orthorhombic calcium silicon nitride (CaSiN2) [#33] by ML-HSE → high-frequency dielectric constant 4.32
monoclinic ordered SnSe0.75S0.25 [#6] by ML-r²SCAN and r²SCAN+rVV10 → high-frequency dielectric constant 14.4
tetragonal ordered Bi2Mg0.25Cd0.75Se4 [#115] by ML-r²SCAN → r2SCAN electronic dielectric constant 11.8
tetragonal C14H14S2 [#137] by ML-r²SCAN → r2SCAN electronic dielectric constant 3.10
triclinic Rb4La2BiSbF16 [#1] by ML-HSE → high-frequency dielectric constant 2.42
rhombohedral RbLuS2 [#166] by ML-r²SCAN and r²SCAN+rVV10 → high-frequency dielectric constant 4.54
cubic Ca3Sn21Te14Se8S2 [#225] by ML-r²SCAN → r2SCAN electronic dielectric constant 22.7
neodymium dititanate pyrochlore by ML-r²SCAN → high-frequency dielectric constant 5.56